ML estimates for real and hypothetical materials.

ML-r2SCAN meta-GGA predicts that the interchange of one Li atom and one Sc atom in LiSc3S4 (Pm-3m) (charge: 0) has an energy to exchange two nearby atoms of 0.2 eV.
ML-r2SCAN meta-GGA predicts that PtGeO4 (Cmce) (at T = 300 K) has an isotopically pure lattice thermal conductivity of 49 W/(m K).
ML-r2SCAN meta-GGA gives a-Al0.63Bi0.37O1.5 (remark: a learned potential made the glass) a static dielectric constant of 15.
ML-r2SCAN meta-GGA gives Zr6Pb2O (110) (P4/mnc) a work function of 3.6 eV.
ML-r2SCAN with HSE06's shift gives a-Ta0.69Y0.31OxNy (N/(N+O) = 0.36) (remark: a learned potential made the glass; this method failed a lab check) an estimated Tauc gap of 3.5 eV.
ML-r2SCAN+rVV10 predicts that the anti-rutile-structured Ti2N(101)–Au(001) interface (remark: this method failed a lab check) has a work of separation of 3.2 J/m².
ML-r2SCAN with HSE06 band edges gives a Sb substitutional on Te in ordered BeTe0.6Se0.4 (I-4m2) (remark: further charges may be stable) a transition level above valence band (0/-1) of 0.8 eV.
ML-r2SCAN meta-GGA predicts that the (010) surface of C3H3O2N4I (P-1) (from the bulk band edges) has an ionization energy of 6.2 eV.